Machine-learning estimates for known or invented materials (not simulated directly).

Calculations on Sr3CaSc4Au24 [P-6] with ML-r2SCAN meta-GGA yield an interband ε2 (5 eV) of 6.4.
Calculations on Mg$_2$Pt$_3$ZnMo$_4$ [No. 115] with ML-r2SCAN meta-GGA yield an interband ε2 (5 eV) of 9.
Calculations on La4BeZn7Se4 [C2/m] with ML-r2SCAN meta-GGA yield an interband ε2 (5 eV) of 7.7.
With ML-r2SCAN meta-GGA, we obtain for ScZr3Pt2 [Pmc21] an interband ε2 (5 eV) of 11.
Calculations on CaCo$_3$Zn$_2$ [No. 123] with ML-r2SCAN meta-GGA yield an interband ε2 (5 eV) of 5.3.
Calculations on YPdIn3 [P21/m] with ML-r2SCAN meta-GGA yield an interband ε2 (5 eV) of 6.0.
With ML-r2SCAN meta-GGA, we obtain for Pt$_{12}$O$_3$Ir [No. 123] an interband ε2 (5 eV) of 5.7.
Calculations on palladium diantimonide (PdSb$_2$) [No. 58] with ML-r2SCAN+rVV10 yield an interband ε2 (5 eV) of 6.2.